Machine-learning estimates, not calculations

| Compound | Space group | System | Theory | Remark | Result |
|---|---|---|---|---|---|
| silicon | - | Co_i-Co_i complex | ML-estimated HSE06 | - | association energy for Co_i(0) + Co_i(0) → Co_i–Co_i(0) 0.52 eV |
| HfSiO4 | I41/amd | Mn migration by the interstitial mechanism, zircon-type, charge +3 | ML-estimated r2SCAN | - | rate-limiting migration barrier 0.63 eV |
| ceria (CeO2) | Fm-3m | scandium substituting for cerium paired with silicon in place of one cerium atom | ML-HSE06 | - | stabilization energy of the pair in Sc_Ce(+1) + Si_Ce(+1) → Sc_Ce–Si_Ce(+2) 0.65 eV |
| wurtzite AlN | P63mc | complex of one Sn atom in place of a host Al atom and the Ge-on-Al substitution at nearest-neighbour separation | estimated HSE06 | shallow levels aren't counted | energy of the +2/0 transition below the conduction band bottom 1.69 eV |
| rhombohedral perovskite LaAlO3 | - | nearest-neighbor pair of Zr substituting for La and a Mo atom occupying a La site | estimated HSE06 | - | binding energy (positive if they attract) (Mo_La(-2) + Zr_La(0) → Mo_La–Zr_La(-2)) 0.5 eV |
| hexagonal La2O3 | - | complex of Cl at an interstitial site and the As-on-O substitution at nearest-neighbour separation | ML-predicted HSE06 | - | binding energy (positive if they attract) (As_O(+1) + Cl_i(+1) → As_O–Cl_i(+2)) 1.23 eV |
| Hf0.5Zr0.5O2 in hafnia's polar orthorhombic form, with Hf and Zr in alternate (001) planes | - | nearest-neighbor pair of magnesium on the hafnium site and a germanium atom occupying a zirconium site | estimated HSE06 | - | binding energy (positive if they attract) (Ge_Zr(0) + Mg_Hf(+1) → Ge_Zr–Mg_Hf(+1)) 0.85 eV |
| rock-salt MgO | - | nearest-neighbor pair of a Hf atom occupying a Mg site and Br substituting for O | ML-estimated HSE06 | - | binding energy (positive if they attract) (Br_O(+1) + Hf_Mg(+2) → Br_O–Hf_Mg(+3)) -0.92 eV |